{"formula": "AuCa2Te3", "sg": "Cmcm", "xc": "ML-r2SCAN+rVV10", "700–1350 nm absorption cross section per volume of a sphere in water in the small-particle limit [μm²/μm³]": 13.7}
{"formula": "Cu5NiHf3", "sg": "P-62m", "xc": "ML-r²SCAN", "700–1350 nm absorption cross section per volume of a sphere in water in the small-particle limit [μm²/μm³]": 5.86}
{"formula": "GaCd7Cu16O32", "sg": "I-4", "xc": "ML-r2SCAN+U", "700–1350 nm absorption cross section per volume of a sphere in water in the small-particle limit [μm²/μm³]": 4.69}
{"formula": "CAg8", "sg": "I4/mmm", "xc": "ML-r²SCAN", "700–1350 nm absorption cross section per volume of a sphere in water in the small-particle limit [μm²/μm³]": 3.03}
{"formula": "Zn2CoHf", "sg": "P4mm", "xc": "ML-r²SCAN", "700–1350 nm absorption cross section per volume of a sphere in water in the small-particle limit [μm²/μm³]": 4.90}
{"formula": "La3Ni3Si7", "sg": "Amm2", "xc": "ML-r²SCAN", "700–1350 nm absorption cross section per volume of a sphere in water in the small-particle limit [μm²/μm³]": 4.95}
{"formula": "Pd2Ni2Cu27In6Ta19", "sg": "P1", "xc": "ML-r²SCAN", "700–1350 nm absorption cross section per volume of a sphere in water in the small-particle limit [μm²/μm³]": 4.21}
{"formula": "PdRhSb", "sg": "P4/nmm", "xc": "ML-r²SCAN", "700–1350 nm absorption cross section per volume of a sphere in water in the small-particle limit [μm²/μm³]": 3.84}
{"formula": "SrPd5Mg2", "sg": "I4/mmm", "xc": "ML-r²SCAN", "700–1350 nm absorption cross section per volume of a sphere in water in the small-particle limit [μm²/μm³]": 6.28}
{"formula": "CoGa2In3Ca", "sg": "P-3m1", "xc": "ML-r²SCAN", "700–1350 nm absorption cross section per volume of a sphere in water in the small-particle limit [μm²/μm³]": 3.70}
{"formula": "Ru2Li2BAs2", "sg": "I4/mmm", "xc": "ML-r²SCAN", "700–1350 nm absorption cross section per volume of a sphere in water in the small-particle limit [μm²/μm³]": 7.33}
{"formula": "Sn4In3AgSm2", "sg": "P-4m2", "xc": "ML-r²SCAN", "700–1350 nm absorption cross section per volume of a sphere in water in the small-particle limit [μm²/μm³]": 3.35}
{"formula": "Mn5Co6As4Br4", "sg": "Pm", "xc": "ML-r²SCAN", "700–1350 nm absorption cross section per volume of a sphere in water in the small-particle limit [μm²/μm³]": 4.41}
{"formula": "In4Pd3Sr2", "sg": "I4/mmm", "xc": "ML-r2SCAN+rVV10", "700–1350 nm absorption cross section per volume of a sphere in water in the small-particle limit [μm²/μm³]": 4.21}
{"formula": "BaRu2Ge2", "sg": "I4/mmm", "xc": "ML-r²SCAN", "700–1350 nm absorption cross section per volume of a sphere in water in the small-particle limit [μm²/μm³]": 7.64}
{"formula": "RuPr3N", "sg": "Pnma", "xc": "ML-r²SCAN", "700–1350 nm absorption cross section per volume of a sphere in water in the small-particle limit [μm²/μm³]": 5.26}
{"formula": "Zr2Pt9In", "sg": "P4/mmm", "xc": "ML-r²SCAN", "700–1350 nm absorption cross section per volume of a sphere in water in the small-particle limit [μm²/μm³]": 2.35}
{"formula": "Ti3Cu2", "sg": "I4/mmm", "xc": "ML-r²SCAN", "700–1350 nm absorption cross section per volume of a sphere in water in the small-particle limit [μm²/μm³]": 4.68}
{"formula": "Rh3Pd5Ni15In4Al", "sg": "P3m1", "xc": "ML-r²SCAN", "700–1350 nm absorption cross section per volume of a sphere in water in the small-particle limit [μm²/μm³]": 3.97}
{"formula": "AgPtTe4", "sg": "P2/m", "xc": "ML-r2SCAN+rVV10", "700–1350 nm absorption cross section per volume of a sphere in water in the small-particle limit [μm²/μm³]": 3.39}
{"formula": "Ti2CBi", "sg": "P63/mmc", "xc": "ML-r²SCAN", "700–1350 nm absorption cross section per volume of a sphere in water in the small-particle limit [μm²/μm³]": 5.27}
{"formula": "Y2MgAlB3Pt6", "sg": "I4/mmm", "xc": "ML-r²SCAN", "700–1350 nm absorption cross section per volume of a sphere in water in the small-particle limit [μm²/μm³]": 5.40}
{"formula": "VNi8", "sg": "I4/mmm", "xc": "ML-r²SCAN", "700–1350 nm absorption cross section per volume of a sphere in water in the small-particle limit [μm²/μm³]": 2.64}
{"formula": "NaBi2", "sg": "C2/m", "xc": "ML-r2SCAN+rVV10", "700–1350 nm absorption cross section per volume of a sphere in water in the small-particle limit [μm²/μm³]": 3.69}